Estimated by a model fitted to DFT

Crystal & Case & Method & Result \\
\hline
β-Ga2O3 & one C atom in place of a host Ga atom next to C on the Ga sublattice & ML-estimated HSE06 & binding energy in the neutral charge state 1.76 eV \\
zinc-blende SiGe & Sc_Si-Cu_i pair, an ordered alloy & ML-predicted HSE06 & association energy for Sc_Si(-1) + Cu_i(+1) → Sc_Si–Cu_i(0) 0.61 eV \\